Estimates, from a fitted model

# ML-estimated energy of formation [eV/atom]; ML-estimated Young's modulus [GPa]; ML-estimated atomic volume [Å³]
Cr0.14Te2Pt0.86: -0.30 74 24.7
ZnH6MoO7: -1.4 40.0 10.32
HoO3Rh: -2.5 214 11.29
V2As2Rh2S13: -0.53 57 19.61
CuF3: -1.6 72 11.37
TmS2: -1.9 119 19.28
Ag3Co: 0.20 102 15.71
PI5: -0.08 12.3 41.4